Pd-Au compound Pd₃Au₅ [P6̄m2] | ML-DFT (r2SCAN) | predicted Eg: 0.00 eV
amorphous MgSiO₃/GaSb | ML-r²SCAN with hybrid band edges (remark: a learned potential made the glass; this method failed a lab check) | band offset CBM(MgSiO₃) − CBM(GaSb): 3.06 eV
amorphous Si31As12Ge8Te49 | ML-r²SCAN+rVV10 (remark: a learned potential made the glass) | elastic modulus (E): 23.4 GPa
Sc3ZrAl8 [R3m] | ML-DFT (r2SCAN) | heat of formation: -0.54 eV per atom
BaHfTe₃ (barium hafnium telluride) [P6₃/mmc], (101̄0) surface | ML-r²SCAN+rVV10 | vacuum work function: 4.07 eV
Ho₂Mg₇Te₅O₅ [P2₁] | ML-DFT (r2SCAN) | static dielectric constant κ: 12.3
Ba3N2 [R3m] | ML-DFT (r2SCAN) | electron effective mass m*: 0.62 m0
ZnCu2Pb3Se2SO3 [P4mm] | ML-DFT (r2SCAN) | heat of formation: -0.87 eV per atom
SrFe₃O(PO₄)₃ [C2] | ML-r²SCAN+U and HSE06 | static dielectric constant κ: 10.1
junction between β-(InₓGa₁₋ₓ)₂O₃ (x = 0.25) and β-(AlₓGa₁₋ₓ)₂O₃ (x = 0.125), (2̄01) orientation, at the in-plane lattice constant of β-In₀.₅Ga₁.₅O₃ | an ML model of a dielectric-dependent hybrid + spin-orbit coupling (remark: this method failed a lab check) | band offset CBM(β-Al₀.₂₅Ga₁.₇₅O₃) − CBM(β-In₀.₅Ga₁.₅O₃): 0.13 eV
junction between InAs and In₀.₇₅Al₀.₀₆₂₅Ga₀.₁₈₇₅As₀.₃₇₅Sb₀.₆₂₅, (001) orientation, at the in-plane lattice constant of AlSb | ML-HSE06 + spin-orbit coupling (remark: this method failed a lab check) | band offset VBM(InAs) − VBM(In₀.₇₅Al₀.₀₆₂₅Ga₀.₁₈₇₅As₀.₃₇₅Sb₀.₆₂₅): -0.43 eV
RbAlSe₂ (rubidium aluminum selenide) [C2/c], (001) surface | ML-r²SCAN+rVV10 | E_vac − E_VBM: 5.12 eV